Estimates, from a fitted model

# ML-estimated energy gap [eV]; ML-estimated enthalpy of formation [eV per atom]; ML-estimated bulk modulus [GPa]; ML-estimated thermal conductivity λ [W/(m K)]; ML-estimated highest Γ-point phonon frequency [cm⁻¹]
Br6 Rb2 Zr1 = 3.4 -1.91 13.1 0.58 230
CsMnCuS2 = 2.5 -1.04 34.2 1.19 330
InSb0.98Ni0.02 = 0.23 -0.14 47.2 8.1 190
Eu2Mn0.95Fe0.05Si2O7 = 3.0 -3.16 105 2.81 950
Bi0.41ISb0.59Se = 1.5 -0.31 22.6 0.62 210
VCu2H0.49Na0.51O5 = 2.1 -1.59 74 1.83 1600
NaMn2Cu3O6 = 1.1 -1.42 105 3.11 620
SrGaGeH = 0.76 -0.48 50.0 4.12 1100